Note: every value here is a machine-learned estimate of the named method's result; none was calculated or measured. Some random noise has been added.

Note that the estimated r2SCAN interfacial dopant segregation energy for one S atom in place of a host Si atom located at the Si(110)/Re boundary (remark: an idealized interface) is -2.9 eV.
For one Zn atom in place of a host Ge atom located at the Ge(001)/Y boundary (remark: an idealized interface), estimated r2SCAN gives the segregation energy (best interface site versus semiconductor bulk, negative values favour pile-up) as about -1.37 eV.
Applied to Mg on a host lattice site at the interface between ZrVSi and Si(001) (remark: an idealized interface), estimated r2SCAN gives the interface segregation energy (lowest-energy interface site minus semiconductor bulk site) as -1.69 eV.
Next is an interface between AuSn and Si(001) containing a single S interstitial (remark: an idealized interface), where estimated r2SCAN puts the segregation energy per atom (most stable interface position minus a position inside the semiconductor) at -3.8 eV.
Result for Ca on Si(001) with Be on the Si sublattice at the interface (remark: an idealized interface), estimated r2SCAN level, interface segregation energy (referenced to the dopant inside the semiconductor, negative if the best interface site attracts it): -1.9 eV.
The value we adopt for the estimated r2SCAN segregation energy (dopant energy at the best interface site minus that inside the semiconductor) of one Cu atom in an interstitial position where Hf5Ge3 (Mn5Si3 type) meets Si(110) (remark: an idealized interface) is -1.69 eV.
For Al on a host lattice site at the interface of Si(001) with an overlayer of Zr5Ge3 (remark: an idealized interface), we find the estimated r2SCAN best-site segregation energy to be -2.2 eV.
Using estimated r2SCAN, we find that the segregation energy (best interface site versus semiconductor bulk, negative values favour pile-up) for substitutional Sn on the Si site at the buried interface of V3B2-covered Si(111) (remark: an idealized interface) is -0.3 eV.
The value we adopt for the estimated r2SCAN segregation energy (dopant energy at the best interface site minus that inside the semiconductor) of the Cl_i defect at the Si(001) face beneath a layer of amorphous B0.9Hf0.1O1.55 (remark: an idealized interface; a learned potential made the glass) is -4.38 eV.
As for the TiSi/Ge(110) interface with a substitutional Se atom (remark: an idealized interface), the best-site segregation energy (interface minus semiconductor interior) with estimated r2SCAN comes out at -3.2 eV.
Result for an extra Ag atom between lattice sites at the interface that SiGe(001) forms with V5Si3 (remark: an idealized interface), estimated r2SCAN level, best-site segregation energy (interface minus semiconductor interior): about -2.1 eV.
Estimated r2SCAN puts the dopant segregation energy (positive if the dopant prefers the semiconductor interior to every interface site) for an interstitial W atom at the interface of Ge(110) with an overlayer of NbGe2 (remark: an idealized interface) at about -3.73 eV.
